Estimates, from a fitted model

For each compound: ML-estimated formation enthalpy [eV per atom]; ML-estimated volume per atom [Å³]; ML-estimated Debye temperature [K]
SrH4SO6: -1.75 10.72 344
Ti3Er4O12: -3.68 11.60 494
Fe2(TeO3)3 (ferric tellurite): -1.34 14.34 285
Sm4HfSe4O4: -2.99 19.77 278
Hf3Ga4O12: -2.98 11.09 495
TaH: -0.18 10.07 347
AuBr0.3Co0.7: -0.02 17.36 177
YP3: -0.89 19.45 385
Re2ZnNdPO12: -2.24 14.27 321
AuPO4 (gold(III) phosphate): -1.46 14.07 233
AlTe2: -0.48 31.6 182
TiH1.425F0.075: -0.55 8.56 606
FeCsO2: -1.79 18.61 283
orthorhombic Sn11Ce3 (Immm, No. 71): -0.52 26.6 203
Ni2CO4: -1.42 9.39 576
Ti0.7Zr0.3H1.5: -0.48 8.97 578
Pd2GaV: -0.43 14.37 241
SnFeAg2Se4: -0.31 25.8 179
AuFe4Nd: -0.15 16.02 284
Co2Ba: 0.14 20.5 169
TbGe2I7: -0.77 38.6 124
K2Se5: -0.63 29.8 173
AlZrMn2: -0.40 15.84 427
Ti3K: 0.10 26.4 247